Compound & Method & Remark & Work of separation (WoS) [J/m²] \\
\hline
CuPd(110) on SiC(11−20) (4H structure) & ML-r2SCAN+rVV10 & this method failed a lab check & 3.0 \\